Surrogate-model predictions

Q: What does ML-HSE06 give for a defect pair of the Be interstitial and the Cl interstitial in diamond cubic Si (space group #227)?
A: The pair binding energy (Fermi level in the middle of the gap, energy cost of separating the pair) is 1.2 eV.

Q: What does estimated r2SCAN give for Cd diffusing interstitially in Y3Al5O12 (space group #230) (garnet, neutral)?
A: The migration barrier is 0.49 eV.

Task: estimate the ML-estimated HSE06 result for a defect pair of In incorporated on the C sublattice and P incorporated on the Si sublattice in 4H-SiC.
Answer: pair binding energy (neutral pair from neutral constituents, energy cost of separating the pair) 2.94 eV

Task: estimate the ML-estimated HSE06 result for a defect pair of Cl incorporated on the O sublattice and Sb incorporated on the Hf sublattice in zircon-type HfSiO4.
Answer: pair binding energy (Cl_{O}⁻ + Sb_{Hf}⁻ ⇌ (Cl_{O}-Sb_{Hf})²⁻, energy cost of separating the pair) 0.84 eV

Task: estimate the ML-HSE06 result for a defect pair of K incorporated on the Ga sublattice and interstitial Ga in beta-Ga2O3 (space group #12).
Answer: pair binding energy (K_{Ga}⁰ + Ga_{i}³⁺ ⇌ (K_{Ga}-Ga_{i})³⁺, energy cost of separating the pair) 1.26 eV

Task: estimate the estimated HSE06 result for diffusion of Al-site Cu via Al vacancies in Al2O3 (space group #167) (corundum, -5 charge state).
Answer: migration barrier 2.23 eV

Task: estimate the surrogate HSE06 result for a defect pair of Li incorporated on the Hf sublattice and the K interstitial in baddeleyite-type HfO2.
Answer: pair binding energy (Fermi level at the host's own trapped hole's level, energy cost of separating the pair) 0.55 eV

Task: estimate the ML-estimated HSE06 result for a defect pair of Lu incorporated on the Si sublattice and the H interstitial in β-Si3N4.
Answer: pair binding energy (neutral pair from neutral constituents, energy cost of separating the pair) 4.58 eV

Task: estimate the ML-estimated HSE06 result for a defect pair of the K interstitial and the Ni interstitial in hexagonal GaN (remark: shallow levels aren't counted).
Answer: ε(2+/+) − Ev 1.36 eV

Q: What does ML-HSE06 give for Fe on In's site next to Y on In's site in bixbyite In2O3 (space group Ia-3)?
A: The pair binding energy (Fe_{In}⁰ + Y_{In}⁰ ⇌ (Fe_{In}-Y_{In})⁰, energy cost of separating the pair) is 0.07 eV.

Q: What does ML-predicted HSE06 give for a defect pair of a lattice vacancy and the K interstitial in alpha-Ge?
A: The pair binding energy (Vac_{Ge}²⁻ + K_{i}⁺ ⇌ (Vac_{Ge}-K_{i})⁻, energy cost of separating the pair) is 1.17 eV.

Task: estimate the ML-estimated HSE06 result for a defect pair of Ga incorporated on the O sublattice and N incorporated on the O sublattice in MgO (space group #225).
Answer: pair binding energy (Ga_{O}⁰ + N_{O}⁻ ⇌ (Ga_{O}-N_{O})⁻, energy cost of separating the pair) 0.62 eV